| Compound | Space group | Functional | Hole effective mass along c [m_e] |
|---|---|---|---|
| AuKCl2 | R-3m | ML-r²SCAN+rVV10 | 1.81 |
| ordered GeTe0.25S0.75 | R3m | ML-r²SCAN+rVV10 | 0.53 |
| LiTaTeS | P63mc | ML-r2SCAN | 0.84 |
| Mg3LaAs3 | R-3 | ML-r2SCAN | 0.36 |
| MoTiMgBa3O9 | P63mc | ML-r2SCAN | 4.4 |
| CaBi2O4 | Fddd | ML-r²SCAN+U | 1.31 |
| CsBi(SO4)2 | P21/c | ML-r2SCAN | 7.6 |
| BaZr(BO3)2 | R-3 | ML-r2SCAN | 7.2 |
| Na5ScO4 | P4/nmm | ML-r2SCAN | 13.3 |
| K2NaGa3F12 | R-3m | ML-r2SCAN | 14.6 |
| Si2N3H | Pc | ML-r2SCAN | 2.26 |
| RbNa2PS4 | P21 | ML-r²SCAN+rVV10 | 3.3 |
| Zn2Ti2LiKF14 | R3 | ML-r2SCAN | 12.4 |
| Rb6YVCr2Se11 | P21 | ML-r²SCAN+rVV10 | 8.7 |
| Zn3YAs3 | P1 | ML-r2SCAN | 0.47 |
| La2CaO2F4 | I4/mmm | ML-r2SCAN | 3.7 |
| AlNaRb2H6 | R-3m | ML-r2SCAN | 1.39 |
| CdNa2AsH | P1 | ML-r²SCAN+rVV10 | 1.70 |
| MnAc2N3 | P-1 | ML-r2SCAN | 1.74 |
| WYBa2O6 | C2/m | ML-r²SCAN+U | 3.8 |
| Mg11As4Se5 | P2/c | ML-r2SCAN | 0.70 |
| Zn3MgN2F2 | P-1 | ML-r2SCAN | 3.3 |
| Pt3WSe8 | P-6m2 | ML-r²SCAN+rVV10 | 2.71 |
| ZnCa2Rb3F9 | P-3m1 | ML-r2SCAN | 9.7 |
| Au2Cu9AlLi2S12 | I-42m | ML-r2SCAN | 1.83 |
| C34H22N4O8 | P-1 | ML-r2SCAN | 4.2 |
| ULi2I6 | R-3 | ML-r²SCAN+rVV10 | 8.7 |
| SrGa2SnO6 | R-3 | ML-r2SCAN | 8.5 |
| UY3K3S8 | P-3m1 | ML-r²SCAN+rVV10 | 44 |
| MgAgCaF6 | P-31c | ML-r2SCAN | 4.0 |
| Ti2ScLiN4 | Cmcm | ML-r2SCAN | 0.47 |
| Zn2Cd2CsAs3 | P4mm | ML-r²SCAN+rVV10 | 2.73 |